crystal & space group & method & predicted VBM–CBM gap [eV] \\
\hline
Ga2InSb3 & Cmc21, No. 36 & an ML model of an optimally tuned hybrid with spin-orbit coupling & 0.51 \\
F20Ir7N21NiTi & P3, No. 143 & ML-HSE06 & 2.10 \\
CdCsRbSe4Si & C2/c, No. 15 & ML-HSE06 & 3.10 \\
BiCl6RbSn & Ibam, No. 72 & ML-HSE06 & 3.34 \\
C8H16Cl2N2OPtS & P-1 & ML-HSE06 & 4.22 \\
FeGa2In2NO6 & Cc, No. 9 & ML-HSE06 & 2.54 \\
Ag8HfTe6 & P21212, No. 18 & ML-HSE06 & 1.10 \\
GdO2Sr & R-3m, No. 166 & ML-HSE06 & 0.00 \\
BLi5O4 & Pbca, No. 61 & ML-HSE06 & 7.16 \\
AsSbTe3 & Pnnm, No. 58 & ML-HSE06 & 0.54 \\
C4H6PuF4VO2 & P212121, No. 19 & ML-HSE06 & 2.85 \\
BrCaF4NaSn & Cm, No. 8 & ML-HSE06 & 4.28 \\
C14H10BrN3O4 & P-1 & ML-HSE06 & 2.91 \\
Ge2In2O8Sr & P4/mmm, No. 123 & ML-HSE06 & 3.52 \\
Cd10Cs4Ge10Li6Sr5 & P1, No. 1 & ML-HSE06 & 0.21 \\
HgO40Sn8Sr23 & P2, No. 3 & ML-HSE06 & 3.54 \\